Surrogate-model predictions

β-Si3N4, Ga replacing a Si atom paired with Si substituting for N; ML-HSE06 (remark: shallow levels aren't counted); ε(+1/0) − E_V: 1.89 eV
4H-SiC, Zn at a site normally held by Si with Sr on the Si sublattice as its nearest neighbour; surrogate HSE06 (remark: shallow levels aren't counted); transition level above valence band (-3/-4): 2.87 eV
sinoite (Si2N2O), silicon atom occupying an oxygen site beside a Mg_Si substitution; ML-HSE06 (remark: shallow levels aren't counted); transition level above valence band (0/-1): 3.56 eV
β-Ga2O3 (C2/m), Ag occupying one Ga site next to the Cr interstitial; ML-predicted HSE06 (remark: shallow levels aren't counted); energy of the +1/0 transition above the valence band top: 2.12 eV
α-CaF2, substitutional Cu on the Ca site with substitutional Sb on the Ca site as its nearest neighbour; ML-estimated HSE06 (remark: shallow levels aren't counted); transition level above valence band (+2/+1): 1.22 eV
wurtzite AlN (P63mc), Lu_Al substitutional defect directly beside Si on the Al sublattice; estimated HSE06 (remark: shallow levels aren't counted); transition level above valence band (+1/0): 5.22 eV
HfZrO4 (Pc), As on O's site next to Sc on Zr's site, an ordered alloy; ML-HSE06 (remark: shallow levels aren't counted); energy of the +4/+2 transition above the valence band top: 2.01 eV
silicon, Bi_Si-Na_i complex; estimated HSE06 (remark: shallow levels aren't counted); (+2/+1) level measured from the valence band maximum: 0.78 eV
wurtzite BeO, V_Be-N_i pair; surrogate HSE06 (remark: shallow levels aren't counted); location of ε(+2/+1) above the valence band edge: 1.05 eV
SiGe, ordered as zinc blende (the real alloy is random), nearest-neighbor pair of a Fe atom at an interstitial site and Sb substituting for Si; surrogate HSE06 (remark: shallow levels aren't counted); +2/+1 level relative to the VBM: 0.16 eV
α-Al2O3 (R-3c), nearest-neighbor pair of a Be interstitial and a Sn_Al substitution; estimated HSE06 (remark: shallow levels aren't counted); transition level above valence band (+1/-1): 6.47 eV
monoclinic ZrO2 (P21/c), 1NN complex of a single Ni interstitial with N at an interstitial site; ML-estimated HSE06 (remark: shallow levels aren't counted); ε(+1/0) − E_V: 2.5 eV